* SiCTe in No. 14: ML-r2SCAN vibrational Helmholtz free energy at 298 K 34 meV per atom
* K2LiInH6 in No. 29: ML-r2SCAN vibrational Helmholtz free energy at 298 K 83 meV per atom
* Ca4PNTe in No. 63: ML-r2SCAN+rVV10 vibrational Helmholtz free energy at 298 K -12 meV per atom
* Ba6PtO8 in No. 25: ML-r2SCAN vibrational Helmholtz free energy at 298 K -9 meV per atom
* C7H6BrNO4 in No. 15: ML-r2SCAN+rVV10 vibrational Helmholtz free energy at 298 K 168 meV per atom
* MoMnNi2P4 in No. 187: ML-r2SCAN vibrational Helmholtz free energy at 298 K 17 meV per atom
* Y2MgS4 in No. 227: ML-r2SCAN vibrational Helmholtz free energy at 298 K -5 meV per atom
* BaNiSn2As2P2O16 in No. 11: ML-r2SCAN+U vibrational Helmholtz free energy at 298 K 57 meV per atom
* ordered Mg0.5Zn0.5Mn2S4 in No. 119: ML-r2SCAN+rVV10 vibrational Helmholtz free energy at 298 K 0 meV per atom
* Fe5CoGa2 in No. 224: ML-r2SCAN vibrational Helmholtz free energy at 298 K -4 meV per atom
* Ca2MgP2 in No. 36: ML-r2SCAN+rVV10 vibrational Helmholtz free energy at 298 K 1 meV per atom
* KRbS in No. 187: ML-r2SCAN+rVV10 vibrational Helmholtz free energy at 298 K -52 meV per atom
* Ti4Ge(PO4)6 in No. 146: ML-r2SCAN+U vibrational Helmholtz free energy at 298 K 71 meV per atom
* Cs2AgMgF6 in No. 123: ML-r2SCAN vibrational Helmholtz free energy at 298 K -13 meV per atom
* Rb2ZrAs2S6 in No. 147: ML-r2SCAN+rVV10 vibrational Helmholtz free energy at 298 K -26 meV per atom
* SrIr2P2 in No. 8: ML-r2SCAN vibrational Helmholtz free energy at 298 K -9 meV per atom
* K2Na4In6Ni3O15 in No. 2: ML-r2SCAN+U vibrational Helmholtz free energy at 298 K 24 meV per atom
* LaTa3O9 in No. 12: ML-r2SCAN vibrational Helmholtz free energy at 298 K 37 meV per atom
* Li6Ni16Si7 in No. 225: ML-r2SCAN vibrational Helmholtz free energy at 298 K 16 meV per atom
* Y2MgPa2O9 in No. 44: ML-r2SCAN vibrational Helmholtz free energy at 298 K 33 meV per atom
* Sc2Mn3Al11Ga2Ru3 in No. 65: ML-r2SCAN vibrational Helmholtz free energy at 298 K 7 meV per atom
* Ba3Sc2Se6 in No. 139: ML-r2SCAN+rVV10 vibrational Helmholtz free energy at 298 K -50 meV per atom
* Cr9Cd3Sb12S4 in Cc: ML-r2SCAN vibrational Helmholtz free energy at 298 K -33 meV per atom
* SrMo2TeO9 in No. 4: ML-r2SCAN vibrational Helmholtz free energy at 298 K 36 meV per atom